# Output of a DFT surrogate

Q: What does ML-r2SCAN+rVV10 with HSE06 band edges give for cubic ZrRu(100)/cubic InAs(110) (remark: this method failed a lab check)?
A: The Schottky barrier to the valence band is 0.63 eV.

Task: estimate the ML-DFT-r2SCAN result for ZrVY (space group Cmc21).
Answer: T_vis of a 10 nm film 20.7 %